Properties predicted by machine learning for real and hypothetical materials.

With ML-r2SCAN+U shifted to the HSE06 gap, we obtain for Ni2Cu(AsO4)2 (Pbca) an Abbe value of 31.7.